{"compound": "Ti5VMn4", "space_group": "P4/mmm", "method": "ML-r2SCAN", "color coordinate L*": 73.2}
{"compound": "C8H10Br2", "space_group": "C2/c", "method": "ML-r²SCAN+rVV10 shifted to the HSE06 gap", "birefringence (λ = 589 nm)": 0.239}
{"compound": "Ba2V3O8", "space_group": "Pba2", "method": "ML-r²SCAN+U shifted to the HSE06 gap", "predicted E_onset − Eg [eV]": 0.066}
{"compound": "Ge0.53125Sn0.46875/MgSe0.1875S0.8125 heterostructure, pseudomorphic on Ge(110)", "method": "ML-HSE06+SOC", "predicted bandgap of MgS0.8125Se0.1875 [eV]": 4.14}